Estimated by a model fitted to DFT

With surrogate HSE06, we obtain for a single Sn atom replacing Al directly beside C occupying one Al site in α-Al2O3 (remark: shallow levels aren't counted) a location of ε(0/-2) above the valence band edge of 5.32 eV.

Calculations on the nearest-neighbour pair of Cu at an interstitial site and Pd on the C sublattice in diamond with estimated HSE06 (remark: shallow levels aren't counted) yield a ε(+1/0) above the valence band maximum of 1.51 eV.

Calculations on a Cu interstitial beside an As atom occupying a Hf site in m-HfO2 with estimated HSE06 (remark: shallow levels aren't counted) yield a thermodynamic 0/-2 level above the valence band of 4.48 eV.

With surrogate HSE06, we obtain for one Cr atom in an interstitial position immediately neighbouring a single N atom replacing C in 3C-SiC (remark: shallow levels aren't counted) an energy of the +2/+1 transition above the valence band top of 1.31 eV.

With ML-HSE06, we obtain for a single H interstitial adjacent to Lu on the Si sublattice in α-quartz SiO2 (remark: shallow levels aren't counted) a ε(+2/+1) above the valence band maximum of 0.01 eV.

With estimated HSE06, we obtain for substitutional fluorine on the oxygen sublattice next to indium on the hafnium site in Hf0.5Zr0.5O2 in hafnia's polar orthorhombic form, with Hf and Zr in alternate (001) planes (remark: shallow levels aren't counted) a E(0/-2) − E_VBM of 5.16 eV.

With surrogate HSE06, we obtain for substitutional nitrogen on the sulfur sublattice beside aluminum substituting for tungsten in tungstenite (WS2) (P63/mmc) (remark: shallow levels aren't counted) a -2/-3 level relative to the VBM of 1.05 eV.

Calculations on Ag on Si's site next to In on Si's site in diamond cubic Si with ML-predicted HSE06 (remark: shallow levels aren't counted) yield a 0/-1 ionization level above the VBM of 0.67 eV.

Calculations on the nearest-neighbour pair of Li substituting for La and B substituting for Al in rhombohedral perovskite LaAlO3 with surrogate HSE06 (remark: shallow levels aren't counted) yield a ε(+1/0) − E_V of 0.66 eV.

With ML-HSE06, we obtain for the first-neighbour pair formed by B occupying one Zr site and one Hf atom in place of a host Zr atom in monoclinic ZrO2 (remark: shallow levels aren't counted) a transition level above valence band (+1/0) of 0.69 eV.